| Formula | Functional | Remark | Work of separation (WoS) [J/m2] |
|---|---|---|---|
| Fm-3m Pt(110) on Pmc21 AlGaN2(010) [wurtzite (10-10)], fit 3 | ML-r2SCAN+rVV10 | this method failed a lab check | 2.7 |
| I-42d CdSnP2(110) on I41/amd CaCrO4(100) | ML-r2SCAN+rVV10 | this method failed a lab check | 0.6 |
| Fm-3m LiBr(100) on P-421m BaTe3(001) | ML-r2SCAN+rVV10 | this method failed a lab check | 0.2 |
| pyrite-type palladium diarsenide (110) on tetragonal copper indium diselenide (101) | ML-r2SCAN+rVV10 | this method failed a lab check | 0.9 |
| P4/nmm ZrSiS(001) on I-42m Cu2ZnGeSe4(001) | ML-r2SCAN+rVV10 | this method failed a lab check | 0.5 |
| tetragonal Zr3Te(110) on cubic lutetium monosulfide (100) | ML-r2SCAN+rVV10 | this method failed a lab check | 2.1 |
| cubic silicon(100) on corundum-type Mg4Nb2O9(0001) | ML-r2SCAN+rVV10 | this method failed a lab check | 0.9 |
| cubic SiC2N4(100) on cubic scandium nitride (100) | ML-r2SCAN+rVV10 | this method failed a lab check | 1.3 |
| orthorhombic AlInN2(100) [wurtzite (11-20)] on orthorhombic InGaN2(100) [wurtzite (11-20)] | ML-r2SCAN+rVV10 | this method failed a lab check | 4.0 |
| hexagonal CaIn2P2(0001) on cubic copper tantalum selenide (110) | ML-r2SCAN+rVV10 | this method failed a lab check | 1.1 |
| rhombohedral chromium tribromide (0001) on tetragonal barium trisulfide (100), fit 2 | ML-r2SCAN+rVV10 | this method failed a lab check | 0.2 |
| fcc platinum(111) on pyrite-type palladium diarsenide (100) | ML-r2SCAN+rVV10 | this method failed a lab check | 2.7 |